Approximate values from a learned model for known or invented materials.

Within ML-r2SCAN, Mg11 Rh2 in I4̄3m is found to have a plasma frequency of 3.8 eV. Within ML-r2SCAN, NiPdTe2 in Immm is found to have a plasma frequency of 3.9 eV. Within ML-r2SCAN, Ge3 Pt1 Y1 in I4mm is found to have a plasma frequency of 4.6 eV. Co2B in I4/mcm was studied in ML-r2SCAN, where its plasma frequency equals 4.5 eV. Ba3 Fe4 V1 in P4/mmm was studied in ML-r2SCAN, where its plasma frequency equals 2.3 eV. Y5InAs4 in Cmcm was studied in ML-r2SCAN, where its plasma frequency equals 2.6 eV. Within ML-r2SCAN, Bi3S4 in C2/m is found to have a plasma frequency of 2.9 eV. Y12Ni6Rh in Im-3 was studied in ML-r2SCAN, where its plasma frequency equals 1.7 eV. Ag1 Ca1 Ga2 Ni1 in Imm2 was studied in ML-r2SCAN, where its plasma frequency equals 5.4 eV. Within ML-r2SCAN, Co6 Ga1 Sn1 in P4/mmm is found to have a plasma frequency of 5.7 eV. Cu1 Sc1 Ti1 Zn1 in F4̄3m was studied in ML-r2SCAN, where its plasma frequency equals 3.3 eV. In1 P1 Rh2 in Pmmn was studied in ML-r2SCAN, where its plasma frequency equals 4.5 eV. Sc6MnCu3Pd18Au3 in P4/mbm was studied in ML-r2SCAN, where its plasma frequency equals 3.4 eV. Within ML-r2SCAN, Ga1 In3 Pd2 Sb1 Ta9 in I4/mmm is found to have a plasma frequency of 3.2 eV. Al1 C1 Hf1 in P6₃mc was studied in ML-r2SCAN, where its plasma frequency equals 4.2 eV. Ba2 Ca6 Pt1 in Fm3̄m was studied in ML-r2SCAN, where its plasma frequency equals 2.2 eV. Ca1 Ir3 Ti2 in P4/mmm was studied in ML-r2SCAN, where its plasma frequency equals 3.9 eV. Within ML-r2SCAN, Mg4CuIn in P4/nmm is found to have a plasma frequency of 6.7 eV. Ga4 Ir1 Nb1 Sc2 in Amm2 was studied in ML-r2SCAN, where its plasma frequency equals 3.3 eV. Co1 Ni7 Pt2 in P1̄ was studied in ML-r2SCAN, where its plasma frequency equals 5.2 eV. Within ML-r2SCAN, Hf3 Mo9 Ni9 O18 Ta5 in P2₁/m is found to have a plasma frequency of 2.0 eV. Within ML-r2SCAN, B1 Ca2 Cu2 Ir2 in C2/m is found to have a plasma frequency of 3.5 eV. Within ML-r2SCAN, Sc3 Te5 in P3̄c1 is found to have a plasma frequency of 2.1 eV. Within ML-r2SCAN, Al1 C3 Eu1 Hf2 in R3m is found to have a plasma frequency of 2.2 eV. Pd2 S1 Sc6 in P2/m was studied in ML-r2SCAN, where its plasma frequency equals 1.8 eV. Co1 Fe1 Si2 Y1 in I4̄m2 was studied in ML-r2SCAN, where its plasma frequency equals 4.0 eV. Ru2 Sb2 Y5 in Cmce was studied in ML-r2SCAN, where its plasma frequency equals 1.7 eV. Within ML-r2SCAN, Sc1 Si3 V4 in Amm2 is found to have a plasma frequency of 1.9 eV. Sn3Ge2 in P-3 was studied in ML-r2SCAN, where its plasma frequency equals 2.0 eV. Within ML-r2SCAN, Cd1 Ti3 in Pmmn is found to have a plasma frequency of 2.0 eV. Ac2 Al1 Mg1 Pt4 in Cmmm was studied in ML-r2SCAN, where its plasma frequency equals 3.9 eV. Within ML-r²SCAN+rVV10, Be3 P4 Sb2 in P2₁2₁2 is found to have a plasma frequency of 1.4 eV.